Estimated by a model fitted to DFT

* α-Al2O3, Sc substituting for Al next to Zr replacing an Al atom: ML-estimated HSE06 reaction energy gain for Sc_Al(-2) + Zr_Al(-1) → Sc_Al–Zr_Al(-3) 1.27 eV
* monoclinic HfO2, N_O-N_O pair: ML-HSE06 (remark: shallow levels aren't counted) thermodynamic +4/+3 level above the valence band 1.28 eV